Surrogate-model predictions

At the surrogate r²SCAN+rVV10 level, cubic ZrN (100)/B1 LaBi (100) shows a work of separation of 1.3 J/m2.